Values estimated by a neural network for possibly hypothetical materials (not calculations).

Formula  Space group  Method  Imaginary part of the dielectric constant due to interband transitions at 0.75 eV
TaZrCu  Cmcm  ML-r²SCAN  51
Sr6GaIn2  Immm  ML-r²SCAN  31.3
AlGa3Sn4Rh4  F-43m  ML-r²SCAN  31.2
La15Ni8Ir3Ru6  I4/mcm  ML-r²SCAN  46.6
GdRh2B2N  Pm  ML-r²SCAN  15.4
Ca6Zn5Si16Ni10Pt3  P-6m2  ML-r²SCAN  43.8
Zr2Zn2Sn  P-31m  ML-r²SCAN  36.7
Ba9Sr2CaPt36  P4/mmm  ML-r²SCAN  33.8
Mg8CuAu2  C2/m  ML-r²SCAN  55
Co3AuAs8  R-3  ML-r²SCAN  12.7
La6CSn5  C2/m  ML-r2SCAN+rVV10  27.4
Ti5In3Sn25  P-3m1  ML-r²SCAN  92
Y2Os3H5  C2  ML-r²SCAN  20.6
Au2GaSi2  Pmm2  ML-r²SCAN  27.5
VGa2Al  I-4m2  ML-r²SCAN  13.0
Si4Cd3  R-3m  ML-r2SCAN+rVV10  13.1